Rough figures, taken from calculations and perturbed at random

Formula	Space group	Case	Functional	Remark	Result
hexagonal GaN	-	vacancy of Ga next to a vacancy of N	approximate HSE06	-	transition level below conduction band (0/-1) 1.66 eV
InGaZnO4	P2/m	Zn_Ga-V_Ga pair, an ordered alloy	approximate HSE06	the host may rearrange around Zn_Ga–v_Ga(-1)	E_C − ε(-1/-3) 1.31 eV
polar orthorhombic HfO2	-	In on Hf's site	approximate HSE06	the host may rearrange around In_Hf(+1)	+1/0 transition level relative to the CBM (downward) 5.73 eV
rutile SnO2	P42/mnm	N occupying one O site and the V_O defect side by side	approximate HSE06	-	CBM-referenced depth of ε(+2/+1) 1.67 eV
4H-SiC	-	substitutional Al on the Si site adjacent to the C interstitial	approximate HSE06	-	+1/0 thermodynamic level below the CBM 1.66 eV
bulk 2H-WS2	-	nearest-neighbour configuration of Cl at a site normally held by S and an extra H atom between lattice sites	approximate HSE06	-	depth of the +2/0 level below the CBM 1.07 eV
wurtzite AlN	-	C substituting for N paired with a Zr atom occupying an Al site	approximate HSE06	-	CBM-referenced depth of ε(+3/+1) 5.55 eV
α-quartz SiO2	-	Al_Si-Li_i pair	approximate HSE06	-	transition level below conduction band (+1/0) 7.74 eV
sinoite (Si2N2O)	-	complex of an Al_Si substitution and a B_Si substitution	approximate HSE06	-	charge transition level (+1/0) below the conduction band minimum 6.92 eV
corundum (Al2O3)	-	C at an O site next to N in place of one O atom	approximate HSE06	-	distance of the -2/-3 level below the conduction band 2.72 eV
HfZrO4	Pc	Y replacing a Hf atom beside substitutional Sc on the Hf sublattice, an ordered alloy	approximate HSE06	-	transition level below conduction band (0/-2) 4.55 eV
beta-Ga2O3	C2/m	first-neighbour pair formed by N substituting for O and the Ga monovacancy	approximate HSE06	N_O–v_Ga can rearrange into a lower defect	transition level below conduction band (+4/+3) 2.79 eV
cubic diamond (C)	-	S at a site normally held by C and the C_i defect on neighbouring sites	approximate HSE06	-	depth of the +2/+1 level below the CBM 4.05 eV
zircon, ZrSiO4	-	La on Zr's site next to a vacancy of O	approximate HSE06	-	+1/-1 level below the conduction band minimum 3 eV